Ti$_2$V$_2$CN$_3$ (space group C2/m) by ML-PBEsol + SOC → resistivity at 300 K 47 μΩ cm
Y6Cu5Al (space group Pnma) by ML-PBEsol → resistivity at 300 K 71 μΩ cm
Hf$_2$Ga$_2$Pd$_3$ (space group P6$_3$/mmc) by ML-PBEsol + SOC → resistivity at 300 K 59 μΩ cm
AlFe$_4$Pd$_2$Au (space group P321) by ML-PBEsol → resistivity at 300 K 10.8 μΩ cm
Mo$_4$C$_3$ (space group R$\bar{3}$m) by ML-PBEsol → resistivity at 300 K 31.8 μΩ cm
ordered NiSn$_{0.5}$Si$_{0.5}$ (space group Pmn2$_1$) by ML-r2SCAN → resistivity at 300 K 9.7 μΩ cm
Mg$_4$ScS$_5$ (space group I4/mmm) by ML-r2SCAN → resistivity at 300 K 52 μΩ cm
Na3BaOs4O12 (space group Im-3) by ML-r2SCAN → resistivity at 300 K 36.0 μΩ cm
LaNiSi (space group I4$_1$md) by ML-r2SCAN → resistivity at 300 K 111 μΩ cm
monoclinic Cr$_3$Te$_4$ by ML-PBEsol → resistivity at 300 K 69 μΩ cm
Nb$_2$N (space group P$\bar{3}$1m) by ML-r2SCAN → resistivity at 300 K 32.8 μΩ cm
CaNd6Zr2Pt3 (space group Cmcm) by ML-r2SCAN → resistivity at 300 K 163 μΩ cm
Nd$_4$InGaTe$_2$ (space group R$\bar{3}$m) by ML-r2SCAN → resistivity at 300 K 47 μΩ cm
ordered Ti$_2$Te$_{0.75}$Se$_{0.25}$ (space group Pmma) by ML-PBEsol + SOC → resistivity at 300 K 129 μΩ cm
Sr$_2$Pd$_2$Al (space group I4/m) by ML-r2SCAN → resistivity at 300 K 32.7 μΩ cm
HfIn$_{15}$Sn$_4$ (space group P4/mmm) by ML-r2SCAN → resistivity at 300 K 38.2 μΩ cm